Estimates for ideal, clean interfaces

compound	theory	remark	interfacial cleavage energy [J/m²]
Pd (001)/Si₂N₂O (010) (sinoite structure) interface	ML-r2SCAN+rVV10	this method failed its lab check	2.16